ML-HSE06+SOC gives the junction between InAs and Mg0.375Zn0.625O on Al0.0625Ga0.9375N(0001) a predicted band gap of Mg0.375Zn0.625O of 3.1 eV.

ML-r2SCAN+U gives K2NaV3F12 (potassium sodium vanadium fluoride) (R-3) a predicted minimum vertical gap between the valence and conduction bands of 1.5 eV.

ML-r²SCAN predicts that Nb2ZnC (niobium zinc carbide) (R3m) has a reflectance at the dip minimum of 44 %.

ML-r²SCAN predicts that GdY2CoO6 (gadolinium yttrium cobalt oxide) (Cmc21) has a magnetic polarization J of 0.30 T.

ML-DD-r2SCANH with spin-orbit coupling predicts that MgNa2GeO4 (Pc) has an Eg^dir − Eg (DD-r2SCANH) of 0.05 eV.

ML-r2SCAN+rVV10 gives Ti2O3S (P4/nmm) a magnetic moment per atom of 0.00 μB/atom.

ML-r2SCAN+rVV10 predicts that Sn28H22Ag2Cl2O8 (P-1) has a hole DOS effective mass of 2.0 m₀.

ML-r2SCAN+U gives Na5Sr4Ta4O17 (I-4) a ρ_calc of 5.9 g/cm3.

ML-HSE gives the K_{Ba} defect in BaAgP (barium silver phosphide) (P63/mmc) (remark: further charges may be stable) a (-/0) charge transition level below the CBM of 0.8 eV.

ML-r2SCAN+U predicts that CrLaF6 (P-1) has an E(VB) − E(VB−1) in the spin channel of the valence-band maximum of 0.04 eV.

ML-r2SCAN+D4 gives CuTa2S6 (copper tantalum sulfide) (P-31m) a ρ_calc of 5.8 g/cm3.

ML-r2SCAN+U gives BaSrTiF6 (barium strontium titanium fluoride) (C2/m) a highest LO phonon frequency at Γ of 500 cm^-1.